# Output of a DFT surrogate for real and hypothetical materials (not calculations)

[ML-r2SCAN+rVV10 with HSE06 band edges] monolayer arsenene on Ti(0001) (remark: this method failed a lab check): electron barrier = 1.14 eV
[ML-DFT-r2SCAN] Au5CuZn3 [I4mm, No. 107]: shear modulus = 23.1 GPa
[ML-r2SCAN with hybrid band edges] amorphous Zr0.7Mg0.3O1.7 on monolayer WS2 (remark: a learned potential made the glass; this method failed a lab check): electron barrier = 2.06 eV
[ML-DFT-HSE06] Ba3ZnPtO6 [R-3c, No. 167], (11-20)-oriented surface, from the bulk band edges: ionization energy = 3.68 eV